# Surrogate-model predictions (not first-principles results)

We ran ML-r²SCAN on PtRhNiV (#119) and found that its C11 is 350 GPa.
When Hg2SiO4 (#121) is calculated with ML-r²SCAN, the C11 is 119 GPa.
When MnPd6Zn (P4/mmm) is calculated with ML-r²SCAN, the C11 is 199 GPa.
When InCd2O4 (#139) is calculated with ML-r²SCAN, the C11 is 201 GPa.
We ran ML-r²SCAN on Ga4LaNiY2 (#38) and found that its C11 is 129 GPa.
When SeIr4Ga5 (P4/mmm) is calculated with ML-r²SCAN, the C11 is 276 GPa.
When Y2PdAu (P4/mmm) is calculated with ML-r²SCAN, the C11 is 139 GPa.
We ran ML-r²SCAN on Ge5Pt (#123) and found that its C11 is 155 GPa.
When Y6GeSb3Se2 (#12) is calculated with ML-r2SCAN+rVV10, the C11 is 140 GPa.
When CaGa2B2 (Fddd) is calculated with ML-r²SCAN, the C11 is 202 GPa.
We ran ML-r²SCAN on Ba2SnI6O18 (#148) and found that its C11 is 75 GPa.
When C4H20ClO4P (#88) is calculated with ML-r2SCAN+rVV10, the C11 is 25 GPa.
We ran ML-r²SCAN on Pb3Zr5P (#193) and found that its C11 is 214 GPa.
We ran ML-r²SCAN on Ca2NbPt3Ge4 (P-4m2) and found that its C11 is 153 GPa.
When ordered Ga0.75Al0.25 (#71) is calculated with ML-r²SCAN, the C11 is 83 GPa.
We ran ML-r²SCAN on Sb6ZrO16P2 (#5) and found that its C11 is 81 GPa.
We ran ML-r²SCAN on Rh2DyGe2 (#129) and found that its C11 is 203 GPa.
We ran ML-r2SCAN+rVV10 on BiY5Te4 (#71) and found that its C11 is 134 GPa.
We ran ML-r²SCAN on CuNb5Ir2 (#139) and found that its C11 is 315 GPa.
We ran ML-r²SCAN on PdIrCu2In2 (#225) and found that its C11 is 184 GPa.
When CuNd3GeS7 (#8) is calculated with ML-r2SCAN+rVV10, the C11 is 121 GPa.
We ran ML-r²SCAN on LaRhCuAl2 (I-4m2) and found that its C11 is 131 GPa.
We ran ML-r²SCAN on Cu3Tb3Sb4 (#220) and found that its C11 is 162 GPa.
When Hf23N24 (#166) is calculated with ML-r²SCAN, the C11 is 514 GPa.